Machine-learning estimates, not calculations

formula & space group & case & method & remark & result \\
\hline
monoclinic ZrHfO$_{4}$ & Pc & rhenium-strontium pair ($\mathrm{Re_{Hf}}$–$\mathrm{Sr_{Zr}}$), ordered alloy & ML-predicted DFT-HSE06 & shallow levels aren't counted & double donor level (2+/+) above E$_{v}$ 0.56 eV \\
2H-MoS$_{2}$ & P6$_{3}$/mmc & chlorine-fluorine pair ($\mathrm{Cl_{S}}$–$\mathrm{F_{i}}$) & ML-predicted DFT-HSE06 & shallow levels aren't counted & acceptor ionization energy (0/-) 1.36 eV \\
monoclinic ZrO2 & P21/c & Ca on Zr's site next to interstitial Cr & ML-estimated DFT-HSE06 & shallow levels aren't counted & transition level (3+/+) above E$_{v}$ 0.58 eV \\
2H-WS$_{2}$ & P6$_{3}$/mmc & boron-titanium pair ($\mathrm{B_{W}}$–$\mathrm{Ti_{W}}$) & ML-estimated DFT-HSE06 & shallow levels aren't counted & acceptor ionization energy (0/-) 0.18 eV \\
wurtzite AlN & P6$_{3}$mc & aluminum-sodium pair ($\mathrm{Al_{i}}$–$\mathrm{Na_{i}}$) & ML-predicted DFT-HSE06 & shallow levels aren't counted & acceptor ionization energy (0/-) 5.58 eV \\
diamond-cubic Ge & Fd-3m & palladium-hydrogen pair ($\mathrm{Pd_{Ge}}$–$\mathrm{H_{i}}$) & ML-estimated DFT-HSE06 & shallow levels aren't counted & donor level (+/0) above E$_{v}$ 0.08 eV \\
cubic Y$_{2}$O$_{3}$ & Ia-3 & chlorine-copper pair ($\mathrm{Cl_{i}}$–$\mathrm{Cu_{i}}$) & surrogate DFT-HSE06 & shallow levels aren't counted & double donor level (2+/+) above E$_{v}$ 2.03 eV \\
zincblende SiGe & - & boron-lutetium pair ($\mathrm{B_{Si}}$–$\mathrm{Lu_{Si}}$), ordered alloy & ML-DFT-HSE06 & shallow levels aren't counted & double acceptor level (-/2-) above E$_{v}$ 0.6 eV \\
ferroelectric orthorhombic HfO$_{2}$ & - & nickel-copper pair ($\mathrm{Ni_{Hf}}$–$\mathrm{Cu_{i}}$) & ML-estimated DFT-HSE06 & shallow levels aren't counted & double donor level (2+/+) above E$_{v}$ 1.02 eV \\
beta-Ga$_{2}$O$_{3}$ & C2/m & strontium-nitrogen pair ($\mathrm{Sr_{Ga}}$–$\mathrm{N_{i}}$) & surrogate DFT-HSE06 & shallow levels aren't counted & acceptor ionization energy (0/-) 2.84 eV \\
α-Al$_{2}$O$_{3}$ & R-3c & hafnium-rhenium pair ($\mathrm{Hf_{Al}}$–$\mathrm{Re_{Al}}$) & ML-estimated DFT-HSE06 & shallow levels aren't counted & double donor level (2+/+) above E$_{v}$ 3.88 eV \\
wurtzite GaN & - & carbon-lanthanum pair ($\mathrm{C_{N}}$–$\mathrm{La_{Ga}}$) & estimated DFT-HSE06 & shallow levels aren't counted & donor level (+/0) above E$_{v}$ 0.57 eV \\
cubic BAs & F-43m & Si on B's site next to Ti on B's site & ML-predicted DFT-HSE06 & shallow levels aren't counted & double donor level (2+/+) above E$_{v}$ 0.64 eV \\
periclase (MgO) & - & chlorine-indium pair ($\mathrm{Cl_{O}}$–$\mathrm{In_{Mg}}$) & ML-DFT-HSE06 & shallow levels aren't counted & double donor level (2+/+) above E$_{v}$ 5.37 eV \\
cubic Sc$_{2}$O$_{3}$ & Ia-3 & scandium-site zirconium complexed with the vanadium interstitial & ML-DFT-HSE06 & shallow levels aren't counted & transition level (4+/3+) above E$_{v}$ 2.13 eV \\
zincblende GaAs & F-43m & arsenic-indium pair ($\mathrm{As_{Ga}}$–$\mathrm{In_{Ga}}$) & ML-DFT-HSE06 & shallow levels aren't counted & double donor level (2+/+) above E$_{v}$ 0.46 eV \\